Machine-learning estimates, not calculations

With estimated HSE06, we obtain for a vacancy of Hf next to a vacancy of Hf in polar orthorhombic HfO2 a binding energy (positive if they attract) (between neutral defects) of 1.51 eV.
Calculations on an interstitial Li atom directly beside Si on the Al sublattice in wurtzite AlN with estimated HSE06 yield a neutral-state association energy of 1.58 eV.
With surrogate r2SCAN, we obtain for vacancy-assisted F on As sites (with V_As) in the +3 charge state in GaAs (F-43m) (zinc-blende) an activation energy for migration of 2.25 eV.
With estimated r2SCAN, we obtain for Co_Si bound to a nearest-neighbour Si vacancy in NiSi (Pnma) (orthorhombic) an energy barrier for diffusion (excluding formation) of 1.75 eV.
With ML-HSE06, we obtain for Sn on C's site next to a vacancy of C in 4H-SiC an association energy for Sn_C(0) + v_C(-1) → Sn_C–v_C(-1) of 2.51 eV.
Calculations on a nearest-neighbor pair of Sb in place of one Al atom and Cl substituting for O in α-Al2O3 with ML-estimated HSE06 (remark: shallow levels aren't counted) yield a +3/+1 ionization level above the VBM of 4 eV.
With estimated HSE06, we obtain for interstitial Li beside Se in place of one O atom in alpha-quartz SiO2 (remark: shallow levels aren't counted) an energy of the +1/-1 transition below the conduction band bottom of 1.58 eV.
Calculations on Cd on Zr's site next to Si on Zr's site in monoclinic ZrO2 with surrogate HSE06 yield a complex binding energy with E_F at the host's own trapped hole's level of 0.55 eV.
Calculations on the 1NN complex of Co at an interstitial site with a single Fe interstitial in diamond cubic Si with ML-HSE06 (remark: shallow levels aren't counted) yield a position of the +1/0 level above the VBM of 1.02 eV.
Calculations on a nearest-neighbor pair of Se in place of one N atom and Nb at a Ga site in wurtzite GaN with surrogate HSE06 (remark: shallow levels aren't counted) yield a +3/+2 charge-state transition energy above the VBM of 1.39 eV.
Calculations on Cr(i) [0] in Y3Al5O12 (garnet) with surrogate r2SCAN yield an energy barrier for diffusion (excluding formation) of 0.82 eV.
With ML-HSE06, we obtain for a nearest-neighbor pair of N substituting for O and C in place of one O atom in fluorite CeO2 a fixed-charge binding energy for C_O(+4) + N_O(-1) → C_O–N_O(+3) of 2.43 eV.